Surrogate-model predictions

tetragonal zirconium oxide (P4$_{2}$/nmc, no. 137), carbon interstitial migration, tetragonal, q = 0
functional: ML-predicted r²SCAN
migration barrier: 1.75 eV

Y2O3 (Ia-3), S migration by the vacancy mechanism, bixbyite, on O's site, paired with a vacancy of O, charge 0
functional: ML-predicted HSE
migration barrier: 2.98 eV

hexagonal molybdenum(IV) sulfide (P6$_{3}$/mmc, no. 194), phosphorus interstitial migration, bulk 2H, q = +3
functional: surrogate r²SCAN
migration barrier: 1.41 eV

cubic indium sesquioxide (Ia$\bar{3}$, no. 206), manganese interstitial migration, bixbyite, q = +4
functional: ML-predicted r²SCAN
migration barrier: 1.55 eV

AlAs (F-43m), O migration by the interstitial mechanism, zinc-blende, charge 0
functional: ML-estimated r²SCAN
migration barrier: 2.06 eV

magnesium monoxide, manganese interstitial migration, q = 0
functional: ML-predicted r²SCAN
migration barrier: 0.29 eV

tetragonal tin(IV) oxide (P4$_{2}$/mnm, no. 136), nitrogen interstitial migration, rutile, q = -1
functional: surrogate r²SCAN
migration barrier: 1.5 eV

indium monophosphide, manganese interstitial migration, q = +3
functional: estimated r²SCAN
migration barrier: 1.13 eV

tetragonal zirconium(IV) silicate (I4$_{1}$/amd, no. 141), palladium interstitial migration, zircon-type, q = 0
functional: surrogate r²SCAN
migration barrier: 0.14 eV

germanium, vacancy-mediated cadmium diffusion on the germanium sublattice, q = +2
functional: estimated HSE
migration barrier: 1.1 eV

elemental silicon, vacancy-mediated strontium diffusion on the silicon sublattice, q = 0
functional: ML-estimated r²SCAN
migration barrier: 2.5 eV

monoclinic aluminium oxide (C2/m, no. 12), manganese interstitial migration, θ-phase, q = +3
functional: estimated HSE
migration barrier: 0.94 eV

cubic zinc(II) sulfide (F$\bar{4}$3m, no. 216), antimony interstitial migration, zinc-blende, q = -1
functional: ML-estimated HSE
migration barrier: 0.76 eV

hexagonal beryllium monoxide (P6$_{3}$mc, no. 186), niobium interstitial migration, wurtzite, q = +1
functional: ML-r²SCAN
migration barrier: 1.92 eV

TiO2 (I41/amd), Co migration by the interstitial mechanism, anatase, charge +2
functional: ML-predicted r²SCAN
migration barrier: 0.79 eV

cubic carborundum (F$\bar{4}$3m, no. 216), vacancy-mediated sodium diffusion on the carbon sublattice, 3C, q = -1
functional: estimated r²SCAN
migration barrier: 5.08 eV

monoclinic ordered Hf$_{0.5}$Zr$_{0.5}$O$_{2}$ (Pc, no. 7), arsenic interstitial migration, ordered ferroelectric, q = +3
functional: ML-estimated r²SCAN
migration barrier: 2.1 eV

CdTe (F-43m), S migration by the vacancy mechanism, zinc-blende, on Te's site, paired with a vacancy of Te, charge -2
functional: surrogate r²SCAN
migration barrier: 1.82 eV

zinc monoxide, cobalt interstitial migration, q = 0
functional: ML-r²SCAN
migration barrier: 0.51 eV

TaN (P-6m2), Ni migration by the vacancy mechanism, WC-type, on N's site, paired with a vacancy of N
functional: estimated r²SCAN
migration barrier: 4.82 eV

trigonal germanium oxide (P3$_{1}$21, no. 152), palladium interstitial migration, α-quartz, q = +1
functional: surrogate r²SCAN
migration barrier: 0.39 eV

HfO2 (P21/c), N migration by the interstitial mechanism, monoclinic, charge -3
functional: ML-r²SCAN
migration barrier: 2.32 eV

Si3N4 (P63/m), C migration by the vacancy mechanism, β-phase, on N's site, paired with a vacancy of N, charge 0
functional: ML-HSE
migration barrier: 4.87 eV

cubic carbon (Fd$\bar{3}$m, no. 227), chlorine interstitial migration, diamond-cubic, q = 0
functional: surrogate r²SCAN
migration barrier: 1.99 eV